Rough figures, taken from calculations and perturbed at random

approximate HSE06 gives the Au_Si-F_i pair in diamond cubic Si a pair binding energy at total charge +2 of 0.52 eV.